Surrogate-model predictions

* α-Al2O3 (R-3c), C on O's site next to Li on Al's site: surrogate hybrid DFT (HSE06) binding energy (positive if they attract) (Fermi level at the valence band's top) 2.77 eV